monoclinic As2Te3 (001) with a cubic NaCl (100) overlayer; ML-r²SCAN+rVV10 (remark: this method failed a lab check); W_sep 0.19 J/m²
orthorhombic Sr3Sn2O7 (100) with a cubic PbTe (100) overlayer; ML-r²SCAN+rVV10 (remark: this method failed a lab check); W_sep 0.55 J/m²
orthorhombic RuAl2 (111) with a hexagonal BeO (10-10) overlayer; ML-r²SCAN+rVV10 (remark: this method failed a lab check); W_sep 1.03 J/m²
Cm InGa3N4(010) [wurtzite (11-20)] on P42/mnm GeO2(100); ML-r²SCAN+rVV10 (remark: this method failed a lab check); W_sep 1.14 J/m²
cubic InSb (110) with a monoclinic Ta2O5 (111) overlayer; ML-r²SCAN+rVV10 (remark: this method failed a lab check); W_sep 0.42 J/m²
cubic PbS (100) with an orthorhombic Sr2Ta2O7 (010) overlayer; ML-r²SCAN+rVV10 (remark: this method failed a lab check); W_sep 0.53 J/m²
cubic SrTiO3 (100) with a cubic Li (110) overlayer; ML-r²SCAN+rVV10 (remark: this method failed a lab check); W_sep 2.14 J/m²
orthorhombic Na3AgO2 (001) with a cubic Ta (110) overlayer; ML-r²SCAN+rVV10 (remark: this method failed a lab check); W_sep 1.84 J/m²
hexagonal Ru7B3 (10-10) with a cubic Li (110) overlayer; ML-r²SCAN+rVV10 (remark: this method failed a lab check); W_sep 2.88 J/m²
triclinic Mg2V2O7 (001) with a cubic YSe (100) overlayer; ML-r²SCAN+rVV10 (remark: this method failed a lab check); W_sep 1.65 J/m²
tetragonal AcOCl (001) with a monoclinic Ba2Bi2O5 (10-1) overlayer, lattice match 2; ML-r²SCAN+rVV10 (remark: this method failed a lab check); W_sep 0.30 J/m²
cubic PbS (110) with an orthorhombic CaTiO3 (010) overlayer; ML-r²SCAN+rVV10 (remark: this method failed a lab check); W_sep 0.75 J/m²
Ia-3 La2O3(110) on P2/c InNbO4(110); ML-r²SCAN+rVV10 (remark: this method failed a lab check); W_sep 2.09 J/m²
rhombohedral NiTiO3 (10-11) with a hexagonal NbSe2 (0001) overlayer; ML-r²SCAN+rVV10 (remark: this method failed a lab check); W_sep 0.44 J/m²
hexagonal YCuO2 (11-20) with a tetragonal WSi2 (001) overlayer; ML-r²SCAN+rVV10 (remark: this method failed a lab check); W_sep 1.93 J/m²
C2/c Bi2Se3O10(100) on Pm-3m BaSnO3(110); ML-r²SCAN+rVV10 (remark: this method failed a lab check); W_sep 1.13 J/m²